- Ga₀.₅₆₂₅In₀.₄₃₇₅As/Al₀.₈₁₂₅Ga₀.₁₈₇₅As₀.₅₆₂₅P₀.₄₃₇₅ heterostructure (substrate: In₀.₄₃₇₅Al₀.₅₆₂₅As(110)): ML-HSE06 + spin-orbit coupling (remark: this method failed a lab check) electron barrier from the first layer into the second 0.5 eV
- Si/Ga₀.₀₆₂₅Al₀.₉₃₇₅As heterostructure (substrate: Si₀.₇₅Ge₀.₂₅(001)): ML-HSE06 + spin-orbit coupling (remark: this method failed a lab check) electron barrier from the first layer into the second 0.4 eV
- AlP₀.₁₈₇₅As₀.₈₁₂₅/Ga₀.₈₁₂₅Al₀.₁₈₇₅As heterostructure (substrate: InP(110)): ML-HSE06 + spin-orbit coupling (remark: this method failed a lab check) electron barrier from the first layer into the second -0.4 eV
- Hg0.25Mg0.75S0.0625Se0.9375/In0.5Al0.4375Ga0.0625P0.8125Sb0.1875 on Zn0.1875Mg0.8125Se(110): ML-HSE06 + spin-orbit coupling (remark: this method failed a lab check) electron barrier from the first layer into the second 0.4 eV
- Ga₀.₇₅In₀.₂₅Sb/AlSb₀.₈₇₅As₀.₁₂₅ heterostructure (substrate: In₀.₇₅Al₀.₂₅As(110)): ML-HSE06 + spin-orbit coupling (remark: this method failed a lab check) electron barrier from the first layer into the second 0.2 eV
- AlP₀.₆₂₅As₀.₃₇₅/GaP₀.₈₁₂₅As₀.₁₈₇₅ heterostructure (substrate: GaAs(001)): ML-HSE06 + spin-orbit coupling (remark: this method failed a lab check) electron barrier from the first layer into the second 0.3 eV
- GaSb₀.₅As₀.₅/In₀.₂₅Ga₀.₇₅As₀.₅₆₂₅Sb₀.₄₃₇₅ heterostructure (substrate: GaSb(110)): ML-HSE06 + spin-orbit coupling (remark: this method failed a lab check) electron barrier from the first layer into the second -0.1 eV
- Si₀.₈₁₂₅Ge₀.₀₆₂₅Sn₀.₁₂₅/Ge₀.₅₃₁₂₅Si₀.₄₆₈₇₅ heterostructure (substrate: Si₀.₆₈₇₅Ge₀.₃₁₂₅(001)): ML-HSE06 + spin-orbit coupling (remark: this method failed a lab check) electron barrier from the first layer into the second 0.2 eV
- In0.6875Ga0.3125As0.5625P0.4375/GaAs0.75Sb0.25 on Ge(110): ML-HSE06 + spin-orbit coupling (remark: this method failed a lab check) electron barrier from the first layer into the second 0.3 eV
- Ga₀.₆₈₇₅In₀.₃₁₂₅Sb/Al₀.₅In₀.₅As heterostructure (substrate: GaSb(110)): ML-HSE06 + spin-orbit coupling (remark: this method failed a lab check) electron barrier from the first layer into the second -0.5 eV
- Ga₀.₇₅In₀.₂₅As/Ge heterostructure (substrate: GaAs(001)): ML-HSE06 + spin-orbit coupling (remark: this method failed a lab check) electron barrier from the first layer into the second 0.2 eV
- In₀.₁₈₇₅Al₀.₁₂₅Ga₀.₆₈₇₅As/Ga₀.₅₆₂₅Al₀.₄₃₇₅As heterostructure (substrate: GaAs(001)): ML-HSE06 + spin-orbit coupling (remark: this method failed a lab check) electron barrier from the first layer into the second 0.4 eV
- Hg₀.₀₆₂₅Zn₀.₉₃₇₅S₀.₅Te₀.₅/Ga₀.₀₆₂₅In₀.₉₃₇₅P heterostructure (substrate: GaAs(001)): ML-HSE06 + spin-orbit coupling (remark: this method failed a lab check) electron barrier from the first layer into the second -0.5 eV
- Al0.125Ga0.875As/GaAs0.8125P0.1875 on In0.6875Ga0.3125P(001): ML-HSE06 + spin-orbit coupling (remark: this method failed a lab check) electron barrier from the first layer into the second 0.0 eV
- Ge₀.₈₇₅Si₀.₁₂₅/Ge₀.₂₈₁₂₅Si₀.₇₁₈₇₅ heterostructure (substrate: Si(001)): ML-HSE06 + spin-orbit coupling (remark: this method failed a lab check) electron barrier from the first layer into the second -0.2 eV
- Ga₀.₈₇₅In₀.₁₂₅As/Zn₀.₈₁₂₅Cd₀.₁₈₇₅S₀.₈₇₅Se₀.₁₂₅ heterostructure (substrate: In₀.₀₆₂₅Al₀.₉₃₇₅P(001)): ML-HSE06 + spin-orbit coupling (remark: this method failed a lab check) electron barrier from the first layer into the second 0.1 eV
- Ga₀.₈₁₂₅Al₀.₁₈₇₅As/InP heterostructure (substrate: In₀.₃₇₅Al₀.₆₂₅As(001)): ML-HSE06 + spin-orbit coupling (remark: this method failed a lab check) electron barrier from the first layer into the second -0.1 eV
- AlP0.5625Sb0.4375/Al0.1875Ga0.8125As0.9375Sb0.0625 on In0.625Al0.375P(001): ML-HSE06 + spin-orbit coupling (remark: this method failed a lab check) electron barrier from the first layer into the second 0.0 eV
- GaSb₀.₃₁₂₅As₀.₆₈₇₅/Al₀.₄₃₇₅Ga₀.₅₆₂₅As₀.₆₈₇₅P₀.₃₁₂₅ heterostructure (substrate: GaAs(001)): ML-HSE06 + spin-orbit coupling (remark: this method failed a lab check) electron barrier from the first layer into the second 0.2 eV
- In₀.₈₇₅Al₀.₁₂₅As₀.₄₃₇₅Sb₀.₅₆₂₅/InP₀.₈₁₂₅As₀.₁₈₇₅ heterostructure (substrate: GaAs₀.₂₅Sb₀.₇₅(001)): ML-HSE06 + spin-orbit coupling (remark: this method failed a lab check) electron barrier from the first layer into the second -0.1 eV
- Al₀.₇₅Ga₀.₂₅As₀.₉₃₇₅Sb₀.₀₆₂₅/In₀.₅₆₂₅Al₀.₄₃₇₅As₀.₆₂₅P₀.₃₇₅ heterostructure (substrate: AlAs(001)): ML-HSE06 + spin-orbit coupling (remark: this method failed a lab check) electron barrier from the first layer into the second -0.1 eV
- Ga₀.₁₂₅In₀.₈₇₅As/CdSe₀.₃₁₂₅S₀.₆₈₇₅ heterostructure (substrate: CdS₀.₆₈₇₅Se₀.₃₁₂₅(001)): ML-HSE06 + spin-orbit coupling (remark: this method failed a lab check) electron barrier from the first layer into the second 0.2 eV
- InSb₀.₀₆₂₅As₀.₉₃₇₅/Al₀.₉₃₇₅Ga₀.₀₆₂₅P₀.₂₅Sb₀.₇₅ heterostructure (substrate: InP(001)): ML-HSE06 + spin-orbit coupling (remark: this method failed a lab check) electron barrier from the first layer into the second 1.0 eV
- GaSb₀.₆₈₇₅As₀.₃₁₂₅/AlP₀.₆₈₇₅As₀.₃₁₂₅ heterostructure (substrate: InP(001)): ML-HSE06 + spin-orbit coupling (remark: this method failed a lab check) electron barrier from the first layer into the second -0.3 eV